# A fitted model's guesses for known or invented materials (not first-principles results)

We ran ML-r2SCAN+rVV10 with HSE06 band edges on monolayer α-In2Se3 (octahedral In down) on Pd(110) (remark: this method failed a lab check) and found that its electron Schottky barrier is -0.22 eV.